Estimates for ideal, clean interfaces

Compound & Method & Remark & Result \\
\hline
LaOF(101) deposited on RbSmS2(0001) & ML-r2SCAN+rVV10 & - & work per unit area to separate the interface into two free surfaces 0.3 J m-2 \\
Al(111) deposited on ScB12(111) & ML-r2SCAN+rVV10 & - & work per unit area to separate the interface into two free surfaces 3.6 J m-2 \\
Ni2Si(001) deposited on MoP(10-11) & ML-r2SCAN+rVV10 & - & work per unit area to separate the interface into two free surfaces 3.6 J m-2 \\
Pm-3m SrTiO3(110) on C2/c GdNbO4(110) & ML-r2SCAN+rVV10 & - & work per unit area to separate the interface into two free surfaces 1.2 J m-2 \\
SrF2(110)/Zn(0001) interface & ML-r2SCAN+rVV10 & this method failed a lab check: a work of adhesion's change between two substrates & reversible work per unit area to separate the interface into two free surfaces 0.4 J m-2 \\
HfMo2(110) deposited on YB12(110) & ML-r2SCAN+rVV10 & - & work per unit area to separate the interface into two free surfaces 6.1 J m-2 \\
RbBr(110) deposited on KLaTe2(10-14) & ML-r2SCAN+rVV10 & - & work per unit area to separate the interface into two free surfaces 0.3 J m-2 \\
MgMoO4(110) deposited on LaSeF(10-12) & ML-r2SCAN+rVV10 & - & work per unit area to separate the interface into two free surfaces 0.8 J m-2 \\
In(001) deposited on Rh(100) & ML-r2SCAN+rVV10 & - & work per unit area to separate the interface into two free surfaces 3.4 J m-2 \\
Ag(100) deposited on hexagonal Co(0001) & ML-r2SCAN+rVV10 & - & work per unit area to separate the interface into two free surfaces 2.7 J m-2 \\
RbSmS2(10-14) deposited on RuAl2(001) & ML-r2SCAN+rVV10 & - & work per unit area to separate the interface into two free surfaces 1.1 J m-2 \\
CuS2(110) deposited on tetragonal BaTiO3(210) & ML-r2SCAN+rVV10 & this method failed a lab check: work of separation & work per unit area to separate the interface into two free surfaces 0.8 J m-2 \\
cubic La(100) deposited on HfS2(0001) & ML-r2SCAN+rVV10 & this method failed a lab check: work of separation & work per unit area to separate the interface into two free surfaces 2 J m-2 \\
Ta2C(0001)/Be(0001) interface & ML-r2SCAN+rVV10 & this method has passed no lab check, and failed one on pairs that react & reversible work per unit area to separate the interface into two free surfaces 4.6 J m-2 \\
Pm-3n V3Ge(100) on P63/mmc AuSn(10-11) & ML-r2SCAN+rVV10 & - & work per unit area to separate the interface into two free surfaces 2.7 J m-2 \\
Mo3B2(100) deposited on AlB2(10-12) & ML-r2SCAN+rVV10 & - & work per unit area to separate the interface into two free surfaces 4.7 J m-2 \\
β-W(110) deposited on TaRu(101) & ML-r2SCAN+rVV10 & - & work per unit area to separate the interface into two free surfaces 5.2 J m-2 \\
R3m ZrCl2(0001) on P42/mnm GeO2(100) & ML-r2SCAN+rVV10 & - & work per unit area to separate the interface into two free surfaces 0.4 J m-2 \\
P63/mmc Hf(0001) on P-421c Pd4Se(001) & ML-r2SCAN+rVV10 & - & work per unit area to separate the interface into two free surfaces 5 J m-2 \\
Co2Si(100) deposited on BaPdS2(010) & ML-r2SCAN+rVV10 & this method failed a lab check: work of separation & work per unit area to separate the interface into two free surfaces 2 J m-2 \\
Zr5Si3(10-11) deposited on Be(10-11) & ML-r2SCAN+rVV10 & - & work per unit area to separate the interface into two free surfaces 2.9 J m-2 \\
P4/mbm Ta3B2(111) on P63/mmc SrAgP(10-12) & ML-r2SCAN+rVV10 & this method failed a lab check: work of separation & work per unit area to separate the interface into two free surfaces 2.3 J m-2 \\
NiSi(001) deposited on YbIn(100) & ML-r2SCAN+rVV10 & - & work per unit area to separate the interface into two free surfaces 2.5 J m-2 \\
ZrSiS(001) deposited on Au(111) & ML-r2SCAN+rVV10 & - & work per unit area to separate the interface into two free surfaces 0.8 J m-2 \\